Values estimated by a neural network (not simulated directly).

| Crystal | Theory | n-type Schottky barrier [eV] |
|---|---|---|
| Mo(110) on MgCO3(10−14) | ML-r2SCAN+rVV10 with HSE06 band edges | 2.3 |